A fitted model's guesses for possibly hypothetical materials

We ran ML-DFT (r2SCAN) on a crystalline RuC gate electrode on a-HfSiO4, interfacial oxygen 2 nm⁻² (remark: a learned potential made the glass; this method failed a lab check) and found that its effective work function is 4.7 eV.

We ran ML-r2SCAN+rVV10 on Na2SiSnPd6Se11S2 (space group Pmn21) and found that its electron band mass is 0.5 m0.

When amorphous zirconium magnesium lanthanum oxynitride (Mg/(Zr+Mg+La) = 0.39, La/(Zr+Mg+La) = 0.1, N/(N+O) = 0.6) is calculated with ML-r2SCAN with HSE06's shift (remark: a learned potential made the glass; this method failed a lab check), the estimated Tauc optical gap is 3.0 eV.

When Mg3VCo2BSbO11 (space group P21/c) is calculated with ML-r2SCAN+U, the bulk modulus B is 169 GPa.

We ran ML-r2SCAN+U on Mg2MnSbO6 (space group P1) and found that its electron band mass is 4 m0.

When a-Te0.8Ta0.12Se0.08 is calculated with ML-hybrid DFT (HSE06) (remark: a learned potential made the glass), the estimated gap without tail states is 1.3 eV.

When F-43m ZrCoBi(110) on P21/c Ba2TiO4(001), fit 2 is calculated with ML-r2SCAN+rVV10 (remark: this method failed a lab check), the work of interfacial separation is 1.1 J/m2.

When C10H4Br5NO2S (space group P-1) is calculated with ML-hybrid DFT (HSE06), the estimated bandgap is 3.6 eV.

We ran ML-DFT (r2SCAN) on BaAg2Au3 (space group P6/mmm) and found that its intrinsic resistivity at 300 K is 19 micro-ohm cm.

When ZrWMo (space group Imma) is calculated with ML-DFT (r2SCAN), the plasma frequency ωp is 4.8 eV.

We ran ML-r2SCAN with HSE06's shift on a-Al0.81B0.19Ox (remark: a learned potential made the glass; this method failed a lab check) and found that its estimated Tauc optical gap is 5.9 eV.

When a film of WP2 (010) on PbS (100) is calculated with ML-r2SCAN+rVV10 with HSE06 band edges (remark: this method failed a lab check), the n-SBH is 0.1 eV.

When calcium erbium sulfide (space group P-1) is calculated with ML-DFT (r2SCAN), the electron band mass is 0.5 m0.

We ran ML-hybrid DFT (HSE06) on Mg5BeGeSe8 (space group Cmm2) and found that its ε∞ is 4.9.

When a Ca3Tc gate electrode on a-HfSiO4 is calculated with ML-DFT (r2SCAN) (remark: a learned potential made the glass), the unrelaxed interfacial separation energy per unit area is 2.6 J/m2.

We ran ML-DFT (r2SCAN) on Ti2ReB2C (space group Cmcm) and found that its bulk modulus B is 286 GPa.

We ran ML-DFT (r2SCAN) on AgVWO6 (space group P-31c) and found that its valence-band hole effective mass is 1.1 m0.

When Bi vacancy diffusion in YBi23Ge2O40 (space group P1) (ion charge: 3, path: the easiest) is calculated with ML-r2SCAN on a learned potential's paths, the migration energy ΔEm is 1.5 eV.

When a dilute In solute in tungsten (space group Im-3m) is calculated with ML-DFT (r2SCAN), the enthalpy of solution from the pure element is 2.0 eV.

When Ta0.58W0.17B0.14P0.11 amorphous alloy is calculated with ML-DFT (r2SCAN) (remark: a learned potential made the glass), the formation energy is -0.2 eV per atom.

We ran ML-DFT (r2SCAN) on the (11-1) surface plane of Sn7W8MgO32 (space group C2) and found that its γ_surf is 0.4 J/m2.

We ran ML-r2SCAN+rVV10 on Fm-3m Au(110) on I-42d CuGaSe2(110) (remark: this method failed a lab check) and found that its work of interfacial separation is 1.1 J/m2.

We ran ML-r2SCAN+rVV10 with HSE06 band edges on a film of NbIr (100) on PrScO3 (100) (remark: this method failed a lab check; 4f levels left out) and found that its n-SBH is 1.9 eV.

When the interface of Ga0.25In0.75As with Ga0.6875In0.3125Sb, coherently strained to (110)-oriented In0.3125Ga0.6875Sb is calculated with ML-HSE06 + spin-orbit coupling (remark: this method failed a lab check), the Ec(second layer) - Ec(first layer) is 0.9 eV.